Estimates for ideal, clean interfaces

When Pnma HfSi(001) on Pnma Pt3Ge2(100) is calculated with ML-predicted r2SCAN+rVV10, the interface separation energy is 3.71 J m-2.

When Pt3Sn(111) on LaScO3(100) (orthorhombic perovskite structure) is calculated with ML-predicted r2SCAN+rVV10 (remark: this method failed a lab check: a work of adhesion's change between two substrates), the work of interfacial separation per unit area is 1.24 J m-2.

We ran ML-predicted r2SCAN+rVV10 on C2/c Cu6Sn5(001) on Fd-3m HfW2(110) and found that its interface separation energy is 3.89 J m-2.

We ran ML-predicted r2SCAN+rVV10 on I4/mmm In(001) on Cmcm VB(010) and found that its interface separation energy is 3.15 J m-2.

When Im-3m tantalum(110) on P6$_{3}$/mcm Hf$_{5}$Si$_{3}$(0001) is calculated with ML-predicted r2SCAN+rVV10, the interface separation energy is 4.19 J m-2.

When R-3m PtCoO$_{2}$(01-12) on P6$_{3}$/mmc Nb$_{2}$AlC(10-10) is calculated with ML-predicted r2SCAN+rVV10, the interface separation energy is 2.27 J m-2.

When Pm-3m SmRh(110) on F-43m indium phosphide (110) is calculated with ML-predicted r2SCAN+rVV10 (remark: this method failed a lab check: work of separation), the interface separation energy is 1.99 J m-2.

We ran ML-predicted r2SCAN+rVV10 on Fm-3m Co$_{2}$MnGa(100) on I4mm PZT 50/50 (100) [perovskite (110)] (remark: this method failed a lab check: work of separation) and found that its interface separation energy is 2.08 J m-2.

When C2/c neodymium metaborate (10-1) on Pnma LaAsTe(001) is calculated with ML-predicted r2SCAN+rVV10, the interface separation energy is 0.7 J m-2.

We ran ML-predicted r2SCAN+rVV10 on Fm-3m silver(111) on P-3m1 silver subfluoride (10-10) and found that its interface separation energy is 1.45 J m-2.

When P63/mmc Pm(0001) on I4/mcm Co2B(211) is calculated with ML-predicted r2SCAN+rVV10, the interface separation energy is 3.6 J m-2.

We ran ML-predicted r2SCAN+rVV10 on Fm-3m copper(110) on Pm-3m YbHg(110) and found that its interface separation energy is 2.73 J m-2.

We ran ML-predicted r2SCAN+rVV10 on Fm-3m nickel disilicide (110) on Pnma yttrium fluoride (010) (remark: this method failed a lab check: work of separation) and found that its interface separation energy is 0.29 J m-2.

When P-3m1 La2O3(01-11) on R-3m NaInSe2(01-12) is calculated with ML-predicted r2SCAN+rVV10, the interface separation energy is 0.79 J m-2.

When Fd-3m ZrW$_{2}$(110) on P-43m Cu$_{3}$VS$_{4}$(110) is calculated with ML-predicted r2SCAN+rVV10 (remark: this method failed a lab check: work of separation), the interface separation energy is 3.4 J m-2.

We ran ML-predicted r2SCAN+rVV10 on P6$_{3}$/mmc Nb$_{4}$AlC$_{3}$(0001) on Im-3m tantalum(110) and found that its interface separation energy is 5.18 J m-2.

When Al$_{3}$Sc(111) on tantalum nitride (10−11) (ε-TaN type) is calculated with ML-predicted r2SCAN+rVV10 (remark: this method has passed no lab check, and failed one on pairs that react), the work of interfacial separation per unit area is 2.72 J m-2.

We ran ML-predicted r2SCAN+rVV10 on R3m nickel(II) sulfide (11-20) on I4$_{1}$/amd titanium dioxide (112) (remark: this method failed a lab check: work of separation) and found that its interface separation energy is 0.33 J m-2.

When P-42$_{1}$c Pd$_{4}$Se(001) on F-43m aluminum phosphide (100) is calculated with ML-predicted r2SCAN+rVV10 (remark: this method failed a lab check: work of separation), the interface separation energy is 3.47 J m-2.

We ran ML-predicted r2SCAN+rVV10 on Fm-3m Cu(100) on C2/c SrAl4O7(100) (remark: this method failed a lab check: work of separation) and found that its interface separation energy is 0.75 J m-2.

When P-3m1 Ni$_{2}$In$_{3}$(01-11) on P4/mcc tantalum tetratelluride (100) is calculated with ML-predicted r2SCAN+rVV10, the interface separation energy is 0.96 J m-2.

We ran ML-predicted r2SCAN+rVV10 on P6/mmm YCo$_{5}$(0001) on Pm-3n niobium-tin(111) and found that its interface separation energy is 4.06 J m-2.

When Cmc2$_{1}$ Bi$_{2}$GeO$_{5}$(100) on Pnma La$_{2}$TiO$_{5}$(100) is calculated with ML-predicted r2SCAN+rVV10, the interface separation energy is 2 J m-2.

We ran ML-predicted r2SCAN+rVV10 on P63/mmc TiSe(10-10) on Aea2 Si2CN4(100) (remark: this method failed a lab check: work of separation) and found that its interface separation energy is 1.2 J m-2.

When Pm-3m YPt3(100) on Pna21 ZnGeN2(100) is calculated with ML-predicted r2SCAN+rVV10 (remark: this method failed a lab check: work of separation), the interface separation energy is 2.57 J m-2.

We ran ML-predicted r2SCAN+rVV10 on La(001) on BaF2(111) (fluorite structure) (remark: this method failed a lab check: a work of adhesion's change between two substrates) and found that its work of interfacial separation per unit area is 0.76 J m-2.

We ran ML-predicted r2SCAN+rVV10 on Pbcn ditungsten carbide (101) on Pnma platinum silicide (100) and found that its interface separation energy is 4.22 J m-2.

When Fd-3m ZrW$_{2}$(100) on Pm-3m NbIr$_{3}$(100) is calculated with ML-predicted r2SCAN+rVV10, the interface separation energy is 6.29 J m-2.

We ran ML-predicted r2SCAN+rVV10 on Im-3m tantalum(110) on I4/m Nb$_{4}$N$_{5}$(001) and found that its interface separation energy is 3.46 J m-2.

We ran ML-predicted r2SCAN+rVV10 on I4$_{1}$/a strontium molybdate (001) on Pbca palladium disulfide (001) and found that its interface separation energy is 0.48 J m-2.

We ran ML-predicted r2SCAN+rVV10 on Fm-3m sodium bromide (110) on P6$_{3}$/mmc SrCuAs(10-10) and found that its interface separation energy is 0.43 J m-2.

We ran ML-predicted r2SCAN+rVV10 on Cc copper germanium selenide (010) on Pnma yttrium scandate (100) and found that its interface separation energy is 1.16 J m-2.